amorphous P0.7Hf0.3O2.35/GaN stack by ML-r2SCAN with hybrid band edges (remark: a learned potential made the glass; this method failed a lab check) -> conduction band offset (CBO, P0.7Hf0.3O2.35 relative to GaN) 4.11 eV
ErTiP (P4/nmm) by ML-r2SCAN, quasi-harmonic to first order -> αV/3 at room temperature (r2SCAN) 8.7 ×10⁻⁶ K⁻¹
gallium telluride (GaTe) (P6_3/mmc, #194), F_Te by ML-DD-RSH-CAM (remark: further charges may be stable) -> charge-state transition level (-/0) referenced to the VBM 0.32 eV
Ac2S3 (R-3) by ML-DFT-HSE06 -> estimated VBM–CBM gap 3.60 eV
Rh3RuV2 (P4/mmm, #123) by ML-DFT-r2SCAN -> Drude plasma energy ħΩ_p 5.52 eV
La6MgO4(PO4)4 (P-1) by ML-DFT-HSE06 (remark: without LO-TO splitting) -> maximum zone-center phonon frequency (no LO-TO splitting) 1103 cm-1
Cu2AuSbTe4(101) surface (I-42m, #121) by ML-r2SCAN+rVV10 -> specific surface energy 0.37 J/m²
P-6m2 WN(10-12) on P63/mmc MoSe2(0001), fit 2 by ML-r2SCAN+rVV10 (remark: this method failed a lab check) -> interface separation energy 1.44 J/m²
LaZn on amorphous ZrO2 by ML-DFT-r2SCAN (remark: a learned potential made the glass) -> unrelaxed interfacial separation energy per unit area 3.42 J/m²
Rb2GeO3(001) surface (P-1, #2) by ML-DFT-r2SCAN -> specific surface energy 0.30 J/m²
Pm-3m RuAl(110) on P63/m Ca5P3O12F(0001) by ML-r2SCAN+rVV10 with HSE06 band edges (remark: this method failed a lab check) -> n-SBH 3.60 eV
ZnSr2AsN(012) surface (P2_1/m, #11) by ML-r2SCAN+rVV10 -> specific surface energy 0.84 J/m²
SrTi0.5Sn0.5O3–CaSnO3 heterointerface grown on Sr0.5Pb0.5HfO3(001) by an ML model of a dielectric-dependent hybrid with spin–orbit coupling (remark: this method failed a lab check) -> conduction band lineup (CaSnO3 measured from SrSn0.5Ti0.5O3) -0.96 eV
Pt2NiCr (I4/mmm, #139), V_Pt⁰, Pt-rich by ML-DFT-r2SCAN -> defect formation enthalpy ΔHf 2.24 eV
tungsten phosphide (WP) (I4_1/amd, #141) by ML-DFT-r2SCAN -> Drude plasma frequency calculated with r2SCAN 4.20 eV
AlSr2SbO5(011) surface (P2_1, #4), from the bulk band edges by ML-DFT-HSE06 -> ionization potential 5.57 eV